# Neural-network predictions for known or invented materials

Crystal & Method & n-type SBH [eV] \\
\hline
Pt(111) in contact with KBr(001) & ML-r2SCAN+rVV10 with HSE06 band edges & 3.06 \\
Pt(111) in contact with YAlO$_{3}$(100) & ML-r2SCAN+rVV10 with HSE06 band edges & 4.06 \\
CuAu(101) in contact with Y$_{2}$SiO$_{5}$(001) & ML-r2SCAN+rVV10 with HSE06 band edges & 3.71 \\
Zn(0001) in contact with LaInO$_{3}$(100) & ML-r2SCAN+rVV10 with HSE06 band edges & 1.27 \\
Sn(100) in contact with MgF$_{2}$(101) & ML-r2SCAN+rVV10 with HSE06 band edges & 3.08 \\
Ni(001) on Ta2O5(100) (B-type pentoxide structure) & ML-r2SCAN+rVV10 with HSE06 band edges & 0.99 \\
Ga(010) in contact with β-silicon nitride-type Si$_{3}$N$_{4}$(10$\bar{1}$0) & ML-r2SCAN+rVV10 with HSE06 band edges & 3.30 \\
Be(0001) in contact with ZrO2-terminated BaZrO$_{3}$(001) & ML-r2SCAN+rVV10 with HSE06 band edges & 1.88 \\